ML estimates for real and hypothetical materials

[ML-DFT-r2SCAN] Au2IrSi (Amm2): interband imaginary permittivity ε″ at 3 eV = 13.0
[ML-DFT-r2SCAN] Pd8BP2 (C2/m): interband imaginary permittivity ε″ at 3 eV = 11.4
[ML-r2SCAN+rVV10] InSn6Te8 (R-3): interband imaginary permittivity ε″ at 3 eV = 19.7
[ML-DFT-r2SCAN] PdPtCu2 (P4/mmm): interband imaginary permittivity ε″ at 3 eV = 10.8
[ML-DFT-r2SCAN] La7Pr5Y7Zn7Ga10 (P-4m2): interband imaginary permittivity ε″ at 3 eV = 10.7
[ML-DFT-r2SCAN] Sr2Au3Al4Si (P-4m2): interband imaginary permittivity ε″ at 3 eV = 10.3
[ML-r2SCAN+rVV10] Y6InV2Te3 (C2/m): interband imaginary permittivity ε″ at 3 eV = 10.3
[ML-DFT-r2SCAN] Hf2BBi (R-3m): interband imaginary permittivity ε″ at 3 eV = 12.5
[ML-DFT-r2SCAN] PdAu2Zn (Fm-3m): interband imaginary permittivity ε″ at 3 eV = 7.9
[ML-DFT-r2SCAN] ScNi2B2C (I4/mmm): interband imaginary permittivity ε″ at 3 eV = 12.6
[ML-DFT-r2SCAN] NdPtSn (P-62m): interband imaginary permittivity ε″ at 3 eV = 17.0
[ML-DFT-r2SCAN] Li2CaIn (Pmm2): interband imaginary permittivity ε″ at 3 eV = 6.08
[ML-DFT-r2SCAN] ZrRhPd2 (P4/mmm): interband imaginary permittivity ε″ at 3 eV = 28.0
[ML-r2SCAN+rVV10] Ba2Pd5Au4 (Fmmm): interband imaginary permittivity ε″ at 3 eV = 10.9
[ML-DFT-r2SCAN] LaNi2Ga2 (I4/mmm): interband imaginary permittivity ε″ at 3 eV = 9.7
[ML-DFT-r2SCAN] ScMnB4 (R-3): interband imaginary permittivity ε″ at 3 eV = 13.4